ML-r²SCAN+U predicts that TcCoCr₂VO₆ (221) (Pm-3m) (from the bulk band edges) has an E_vac − E_VBM of 4.43 eV.